# A fitted model's guesses (not calculations)

formula, symmetry, theory, distance to the next conduction band of its spin [eV]
gadolinium pyrosilicate, P4₁2₁2, ML-r2SCAN meta-GGA, 0.00
MnLaF₇, P2₁/c, ML-r2SCAN+U, 0.00
Au₂VRb₂Cl₄, C2/c, ML-r2SCAN+U+rVV10, 0.36
Cu₂BaSrF₈, I4̄, ML-r2SCAN meta-GGA, 0.09
YVWO6, P-31c, ML-r2SCAN+U, 0.04
UCu₂Rb₂Te₄, C2/m, ML-r2SCAN meta-GGA, 0.12
Ba3Fe2S6, I4/mmm, ML-r2SCAN+U, 0.11
PuTh₂O₆, P3̄m1, ML-r2SCAN meta-GGA, 0.21
MnRb₂P₂S₆, P2₁/c, ML-r2SCAN+rVV10, 0.01
W₈Cu₇KO₃₂, C2, ML-r2SCAN+U, 0.02
Fr3Ce2Tl3Mo2Br18, P63/mmc, ML-r2SCAN+U+rVV10, 0.01
TmCuSO₇H₃, Pnma, ML-r2SCAN meta-GGA, 0.00
Fe₃Tl₃MnBr₁₅, P4/mbm, ML-r2SCAN+U+rVV10, 0.00
Fe₂Ca₂NaN₃, C2/c, ML-r2SCAN meta-GGA, 0.12
VInTi₂Cl₆, P1̄, ML-r2SCAN+U+rVV10, 0.03
NiFe5O9, P-1, ML-r2SCAN+U, 0.16
V11O14, P-1, ML-r2SCAN+U, 0.03
MnBa₂PoSF₂, P1̄, ML-r2SCAN meta-GGA, 0.17
manganese(II) hexafluoroarsenate, P1̄, ML-r2SCAN+U, 0.59
Fe₂Cu₂Ba₃O₅Te₂, I4/mmm, ML-r2SCAN meta-GGA, 0.00
BiFe3O6, Pc, ML-r2SCAN+U, 0.03
Zr₃Mn₂Te₈, C2/m, ML-r2SCAN meta-GGA, 0.10
CoAg₂IO₆, R3, ML-r2SCAN meta-GGA, 1.27
MoTl₂NaF₆, Fm3̄m, ML-r2SCAN+U, 1.18